Values estimated by a neural network for known or invented materials (not calculations).

We ran ML-DFT-r2SCAN on Pd4Cu4Au3 intermetallic (Immm) and found that its spectral reflectance R(λ) at 633 nm is 63.6 %.

When Sn3SSe2 (P3m1) is calculated with ML-r2SCAN+rVV10, the vibrational contribution to the free energy at 298 K is -61 meV per atom.